Neural-network predictions for known or invented materials:

Within ML-DFT (r2SCAN), the (001) surface of Cu2MgSnSe4 in I-42m (from the bulk band edges) is found to have an ionization energy of 5.0 eV.
the rhombohedral Al8Mn8SbAs7S8 (10-14) surface in R3m, no. 160 was studied in ML-DFT (r2SCAN), where its surface energy equals 0.7 J/m2.